Machine-learning estimates, not calculations

When migration of interstitial As in GaN (P63mc) (wurtzite, charge +1) is calculated with estimated r2SCAN, the long-range migration barrier is 0.97 eV.
We ran ML-estimated r2SCAN on vacancy-mediated Sr diffusion in SiC (F-43m) (3C, on C's site, paired with a vacancy of C, charge -4) and found that its energy barrier for diffusion (excluding formation) is 4.37 eV.
When vacancy-mediated Zr diffusion in ZnS (F-43m) (zinc-blende, on Zn's site, paired with a vacancy of Zn, charge 0) is calculated with estimated r2SCAN, the long-range migration barrier is 1.65 eV.
When the K_Al–V_Al complex in charge state -5 in Al2O3 (θ-phase) is calculated with ML-estimated r2SCAN, the migration barrier is 2.82 eV.
When diffusing W interstitials in the +5 charge state in rutile SnO2 is calculated with estimated r2SCAN, the migration barrier is 1.43 eV.
When interstitial Ga in the +3 charge state in Si3N4 (P63/m) (β-phase) is calculated with ML-predicted r2SCAN, the energy barrier for diffusion (excluding formation) is 0.11 eV.
We ran ML-estimated r2SCAN on As atom at an interstitial site with charge +3 in GeO2 (rutile) and found that its activation energy for migration is 1.88 eV.
When interstitial B atoms, q = +1 in HfZrO4 (Pc) (ordered ferroelectric) is calculated with estimated HSE06, the migration barrier is 1.32 eV.
We ran estimated r2SCAN on Fe substituting Mg and migrating via a Mg vacancy, q = -1 in rock-salt MgO and found that its rate-limiting migration barrier is 2.18 eV.
We ran ML-predicted r2SCAN on S_Te–V_Te pair with charge +1 in ZnTe (F-43m) (zinc-blende) and found that its energy barrier for diffusion (excluding formation) is 1.75 eV.
We ran ML-HSE06 on the +2 state of Be atom at an interstitial site in CdTe (F-43m) (zinc-blende) and found that its rate-limiting migration barrier is 0.71 eV.
We ran estimated HSE06 on Mn_Ti–V_Ti pair [-3] in TiO2 (P42/mnm) (rutile) and found that its hopping barrier for long-range diffusion is 2.09 eV.